Surrogate-model predictions

According to surrogate r2SCAN+rVV10, the ZrC(100)/TiSi(110) interface has an interface separation energy of 1.94 J/m2.
At the surrogate r2SCAN+rVV10 level, the TiAl(101)/TiRe(111) interface shows an interface separation energy of 4.51 J/m2.
At the surrogate r2SCAN+rVV10 level, Pm-3m RuAl(110) on P6422 TaSi2(0001) shows an interface separation energy of 4.85 J/m2.
According to surrogate r2SCAN+rVV10, the SrPd₅(10-10)/FeBO₃(10-11) interface (remark: this method failed a lab check: work of separation) has an interface separation energy of 2 J/m2.
According to surrogate r2SCAN+rVV10, the ZnF₂(100)/KZnF₃(100) interface has an interface separation energy of 0.58 J/m2.
At the surrogate r2SCAN+rVV10 level, the TiIr₃(100)/Zn(0001) interface shows an interface separation energy of 3.9 J/m2.
At the surrogate r2SCAN+rVV10 level, the Ba₂In₂O₅(100)/NaBr(100) interface shows an interface separation energy of 0.61 J/m2.
At the surrogate r2SCAN+rVV10 level, Im-3m Cs(100) on P63/mmc Ti2AlC(0001) shows an interface separation energy of 0.55 J/m2.
According to surrogate r2SCAN+rVV10, Pm-3m MgPd(100) on Pnnm CaCl2(100) (remark: this method failed a lab check: work of separation) has an interface separation energy of 0.52 J/m2.
According to surrogate r2SCAN+rVV10, Cmcm YGe(001) on P63/mmc PtSn(10-10) has an interface separation energy of 1.97 J/m2.
According to surrogate r2SCAN+rVV10, the Yb₃Si₅(10-11)/TcP₃(100) interface (remark: this method failed a lab check: work of separation) has an interface separation energy of 1.88 J/m2.
At the surrogate r2SCAN+rVV10 level, the BiOF(001)/ZnGeP₂(100) interface shows an interface separation energy of 0.61 J/m2.
According to surrogate r2SCAN+rVV10, the BaNbO₃(110)/Ti₂O(10-10) interface has an interface separation energy of 2.8 J/m2.
At the surrogate r2SCAN+rVV10 level, the ScSb(100)/Mg(10-10) interface shows an interface separation energy of 1.01 J/m2.
According to surrogate r2SCAN+rVV10, the 1T'-MoTe₂(001)/TbVO₄(100) interface (remark: this method failed a lab check: work of separation) has an interface separation energy of 0.35 J/m2.
According to surrogate r2SCAN+rVV10, Pm-3m MgAu(110) on Fm-3m La(110) has an interface separation energy of 1.81 J/m2.